Compound	Symmetry	Theory	Bulk modulus [GPa]
monoclinic Bi5Te7	C2/m	ML-r2SCAN	25
orthorhombic YbAs2	Imma	ML-r2SCAN	59
monoclinic SnSO4	P21/m	ML-r²SCAN+rVV10	28
trigonal Zr10TiB9CN3	P3m1	ML-r2SCAN	223
Ni4Pd3B12	Pm-3n	ML-r2SCAN	242
monoclinic Sm2(SN2)3	C2/m	ML-r²SCAN+rVV10	83
monoclinic Mn2HWBrO5	C2/m	ML-r²SCAN+U	42
tetragonal Cs2Rb2OI2	I4/mmm	ML-r²SCAN+rVV10	14